Formula, Space group, System, Functional, Remark, Result
Ga₃AlN₄, "P4̄m2, #115", nitrogen vacancy (V(N)), ML-r²SCAN with HSE06 band edges, further charges may be stable, transition level above valence band (0/-1) 3.52 eV
Pb(111) on ZnGa2O4(001) (spinel structure), -, -, ML-r²SCAN+rVV10 with HSE06 band edges, -, electron barrier 0.74 eV
LaScAu4Zn2, R-3m, -, ML-r2SCAN, -, estimated band gap 0.00 eV
interface of CdTe with In₀.₆₈₇₅Al₀.₃₁₂₅As₀.₈₇₅Sb₀.₁₂₅ on a (110) GaSb substrate, -, -, ML-HSE06 with spin–orbit coupling, this method failed a lab check, electron barrier from the first layer into the second -0.76 eV
Y2HgSb4, P-4m2, (101) surface, ML-r2SCAN, -, surface energy 0.63 J/m²
Ge₁₅H₁₅F₂N₃O₄, "P1̄, #2", -, ML-HSE06, -, estimated band gap 2.65 eV
BaBiGaO₄, "P2₁/m, #11", -, ML-DD-RSH-CAM with spin-orbit coupling, -, estimated band gap 5.42 eV
YPaAlVO₈, "Iba2, #45", -, "ML-r²SCAN, quasi-harmonic to first order", -, mean linear thermal expansion at 300 K by r2SCAN 6.7 10⁻⁶/K
ZrIr₂ on top of AlN(0001̄), -, -, ML-r2SCAN, -, interface energy 1.92 J/m²
Ag₂Cd₃Zn, "P6₃/mmc, #194", -, ML-r²SCAN+rVV10, -, shear modulus 28.8 GPa
Ba₃Sr₃Ca₂, "Pmmm, #47", -, ML-r2SCAN, -, shear modulus 6.0 GPa
monolayer α-In2Se3 (octahedral In down) on PdTe2, -, -, ML-r²SCAN+rVV10 with HSE06 band edges, this method failed a lab check, electron barrier -0.30 eV
C₁₇H₁₂O₃S, "P2₁, #4", -, ML-r²SCAN+rVV10, without LO-TO splitting, highest zone-center phonon frequency 3150 cm⁻¹
interface of In₀.₂₅Ga₀.₇₅As₀.₃₁₂₅Sb₀.₆₈₇₅ with InₓGa₁₋ₓSb (x = 0.4375) on a (001) InAs substrate, -, -, ML-HSE06 with spin–orbit coupling, this method failed a lab check, electron barrier from the first layer into the second 0.28 eV
glassy Al₃₁.₈Si₁₀.₆O₃₅.₂N₂₂.₅, -, -, ML-r2SCAN, a learned potential made the glass, static dielectric constant 8.8
Ba₃NF₃, "P2₁/m, #11", oxygen-for-nitrogen substitution (O(N)), ML-r²SCAN with HSE06 band edges, further charges may be stable, transition level above valence band (0/-1) 2.35 eV
Ca₃BrCl₅, "Cmmm, #65", -, ML-r²SCAN+rVV10, -, mean electron effective mass 0.87 electron masses
Mg2GaAl3Te4Se4, P2, (120) surface, ML-r²SCAN+rVV10, -, surface energy 0.56 J/m²
TaRhB3, Cmcm, -, ML-r2SCAN, -, plasma frequency 4.35 eV
Fe₅IrGa₂, "Pbam, #55", (111)-oriented surface, ML-r2SCAN, -, adsorption energy of N by r2SCAN -0.63 eV
BaCaTa₂O₇, "Immm, #71", -, ML-r²SCAN+U, -, mean linear thermal expansion at 300 K 8.9 ppm/K
Co2Ni3Sb, P63/m, -, "ML-r²SCAN, quasi-harmonic to first order", -, mean linear thermal expansion at 300 K by r2SCAN 14.4 10⁻⁶/K
BGaY₂N₄, "I4̄, #82", -, ML-HSE06, -, estimated band gap 3.39 eV
Li₂CuIn₂AlTe₆, "I4̄2d, #122", nickel-for-lithium substitution (Ni(Li)), ML-r²SCAN+rVV10 with HSE06 band edges, further charges may be stable, transition level above valence band (+1/0) 0.66 eV
Mo(PO₄)F, "C2/m, #12", -, ML-r²SCAN+U and HSE06, -, static dielectric constant 8.2
In₄As₃P, "P4̄3m, #215", silicon-for-phosphorus substitution (Si(P)), ML-r²SCAN+rVV10 with HSE06 band edges, further charges may be stable, transition level above valence band (0/-1) 0.03 eV
ErYNi, "Pnma, #62", -, ML-r2SCAN, -, bulk modulus 64 GPa
glassy Al/Ca-doped SiO₂ (13 cation % Al and 6 cation % Ca), -, -, ML-r2SCAN, a learned potential made the glass, static dielectric constant 4.63
PtGe on O-terminated diamond(001), -, -, ML-r²SCAN with HSE06 band edges, this method failed a lab check, electron barrier 3.10 eV
Zn₆FeRhO₉, "P6₃/mmc, #194", -, ML-HSE06, -, estimated band gap 2.29 eV
Bi12ZrO20, P1, "(100) surface, from the bulk band edges", ML-r2SCAN, -, ionization potential 5.26 eV
MgHgGe₂N₄, "I4̄, #82", -, ML-DD-r²SCANH with spin-orbit coupling, -, estimated band gap 2.43 eV